These calculated values have been blurred a little, so none is exact

When a Fe–In defect pair (FeGa–InGa) in monoclinic gallium sesquioxide is calculated with approximate HSE, the binding energy (> 0 is attractive) for (Fe_Ga–In_Ga)× formed from Fe_Ga× + In_Ga× is -0.37 eV.

When a Ca–Zn defect pair (CaAl–ZnAl) in AlN (aluminium nitride) is calculated with approximate HSE, the binding energy (> 0 is attractive) for (Ca_Al–Zn_Al)• formed from Ca_Al• + Zn_Al× is 0.72 eV.

When a Si–Ta defect pair (SiHf–TaHf) in ferroelectric orthorhombic hafnium(IV) oxide is calculated with approximate HSE, the binding energy (> 0 is attractive) for (Si_Hf–Ta_Hf)′ formed from Si_Hf′ + Ta_Hf× is 0.17 eV.

When a C–S defect pair (CGa–SN) in GaN (gallium mononitride) is calculated with approximate HSE (remark: the host may rearrange around C_Ga–S_N(0)), the binding energy (> 0 is attractive) for EF at the CBM is 1.09 eV.

We ran approximate HSE on Mg on Sc's site next to a vacancy of Sc in cubic Sc2O3 (Ia-3) (remark: the host may rearrange around v_Sc(+1)) and found that its binding energy (> 0 is attractive) for (Mg_Sc–v_Sc)× formed from Mg_Sc′ + v_Sc• is 0.72 eV.

We ran approximate HSE on a Te–Cl defect pair (Te_Si–Cl_i) in Si (elemental silicon) (remark: Te_Si–Cl_i(+3) is lower with its parts further apart; at or just beyond a band edge in HSE06) and found that its trap level Et − Ev (3+/+) is -0.8 eV.

We ran approximate HSE on a C–Ga defect pair (CO–GaHf) in monoclinic HfZrO4 (hafnium zirconate) (Pc) (atomically ordered alloy) (remark: the host may rearrange around C_O(+4)) and found that its binding energy (> 0 is attractive) for EF at midgap is 2.78 eV.

We ran approximate HSE on a Hf–vacancy defect pair (HfAl–VO) in alpha-aluminum(III) oxide and found that its trap level Et − Ev (2-/3-) is 7.36 eV.

We ran approximate HSE on a F–P defect pair (FO–PSi) in orthorhombic Si2N2O (disilicon dinitride oxide) (Cmc21) (remark: the host may rearrange around F_O(0)) and found that its binding energy (> 0 is attractive) for neutral pair from neutral constituents is 4.41 eV.

We ran approximate HSE on Sn on Si's site next to interstitial Cu in alpha-quartz SiO2 (P3221) (remark: the host may rearrange around Sn_Si–Cu_i(-1); the host may rearrange around Cu_i(-1)) and found that its binding energy (> 0 is attractive) for (Sn_Si–Cu_i)′ formed from Sn_Si× + Cu_i′ is 2.91 eV.

When vacancy-assisted diffusion of substitutional Te on Si sites in 3C-carborundum (q = 0) is calculated with approximate r²SCAN (remark: r2SCAN's barrier changed by +0.47 eV from the smaller supercell to the larger, so it may not be converged in the cell's size; The program warned of excitonic_instability at the lowest form or on the highest hop, so an electronic state may not be the lowest; At the highest saddle the closed shell isn't the lowest electronic state), the energy barrier for three-dimensional migration is 5.45 eV.

When a C–vacancy defect pair (CO–VO) in baddeleyite (zirconium(IV) oxide) is calculated with approximate HSE, the binding energy (> 0 is attractive) for neutral pair from neutral constituents is 3.11 eV.

When N on O's site next to interstitial H in α-SnO (P4/nmm) is calculated with approximate HSE, the binding energy (> 0 is attractive) for (N_O–H_i)× formed from N_O′ + H_i• is 0.52 eV.

When an Al–Al defect pair (AlY–AlY) in C-type yttrium sesquioxide is calculated with approximate HSE, the trap level Et − Ev (0/-) is 5.21 eV.

We ran approximate HSE on interstitial H (H_i) diffusion in hexagonal lanthanum sesquioxide (q = -1) and found that its (0 0 1) in-plane migration barrier is 1.34 eV.

We ran approximate HSE on a Ge–C defect pair (Ge_C–C_i) in cubic diamond (carbon) and found that its trap level Et − Ev (+/0) is 0.82 eV.

We ran approximate HSE on an oxygen divacancy (VO–VO) in bixbyite diindium trioxide and found that its binding energy (> 0 is attractive) for EF at the CBM is 0.44 eV.

When a Si–H defect pair (Si_Al–H_i) in rhombohedral lanthanum aluminium oxide is calculated with approximate HSE (remark: Si_Al–H_i(+2) is lower with its parts further apart), the binding energy (> 0 is attractive) for (Si_Al–H_i)•• formed from Si_Al• + H_i• is -0.29 eV.

When a C–O defect pair (CB–ON) in h-boron nitride is calculated with approximate HSE, the trap level Et − Ev (+/0) is 2.83 eV.